Estimates, from a fitted model

# ML-estimated direct energy gap [eV]; ML-estimated energy of formation [eV/at.]; ML-estimated total thermal conductivity [W/(cm K)]
Y2Se3 is 2.12 -2.1 0.026
NaGdSiS4 is 3.42 -1.6 0.013
KCu4AsTe4 is 0.83 -0.27 0.0075
barium strontium tin oxide (Ba0.7Sr0.3SnO3) is 3.86 -2.6 0.038
Bi1.8Sb0.2S3 is 1.45 -0.31 0.0071
indium tin sulfide (In0.33Sn0.67S) is 1.44 -0.57 0.0079
CsCa0.98Tm0.02Br2.18I0.82 is 5.68 -2.2 0.0058
Mg2Sn2PSb3 is 1.25 -0.26 0.026